compound & space group & case & functional & remark & (1+/0) CTL above the VBM [eV] \\
\hline
C12H12HgCl2N2O2 & P-1 & N vacancy & ML-DD-RSH-CAM & further charges may be stable & 2.3 \\
RbAg(NO3)2 & P21/c & Ag vacancy & ML-DD-RSH-CAM & further charges may be stable & 1.6 \\
Cu2HgSiTe3Se & Cm & I on Se's site & ML-r²SCAN+rVV10 with HSE06 band edges & further charges may be stable & 0.7 \\
SnGeO$_4$ & Cmmm & F-on-O substitution (FO) & ML-r²SCAN with HSE06 band edges & further charges may be stable & 2.9 \\